Estimates, from a fitted model

For each compound: ML-estimated formation enthalpy [eV/atom]; ML-estimated temperature of fusion [kelvin]
RuZrO$_{4}$ (Pbcn), -2.44, 1882
CuAsS$_{0.58}$O$_{4.92}$H$_{4}$, -1.04, 616
VRu2, -0.13, 1963
GdMn$_{0.15}$Co$_{0.85}$O$_{2.968}$, -2.63, 1872
VSbSe$_{4}$, -0.45, 945
AgYF4, -3.32, 1163
Rh$_{2}$Ta, -0.55, 2083
Ag5Ru2Rh3F22, -1.69, 857
HBrO3, -0.25, 366
Ni$_{3}$Al$_{4}$ (C2/m), -0.58, 1573
Sn$_{2}$Te, -0.17, 730
AlBrO, -2.54, 1148
B$_{0.53}$Pd$_{1.47}$, -0.27, 1407
N3O5, -0.04, 223
HoPb3I9, -0.85, 794
NiGd$_{2}$CaO$_{5}$, -3.07, 2278
V$_{5}$Cs$_{3}$O$_{14}$, -2.43, 1041
Ti$_{0.81}$Zr$_{0.19}$O$_{2}$, -3.35, 1989
CrS$_{3}$ (chromium trisulfide), -0.63, 1117
RuFe$_{3}$, 0.05, 1682
In$_{5}$LiTe$_{8}$, -0.50, 969
SrBa$_{5}$SbF$_{15}$, -3.83, 1313
PbLi$_{8}$SO$_{8}$, -2.05, 1124
Ru$_{3}$Ta, -0.22, 2436